Neural-network predictions for known or invented materials (not calculations):

With ML-r2SCAN, we obtain for ZnAg3Sr (space group Imma) a states at the Fermi level of 0.395 per eV per atom. With ML-r2SCAN, we obtain for AgTa7S14 (space group P63/m) a states at the Fermi level of 0.401 per eV per atom. Calculations on Zn4MgY2 (space group C2/m) with ML-r2SCAN yield a states at the Fermi level of 0.549 per eV per atom. With ML-r2SCAN, we obtain for Pd5ThLi2 (space group I4/mmm) a states at the Fermi level of 0.248 per eV per atom.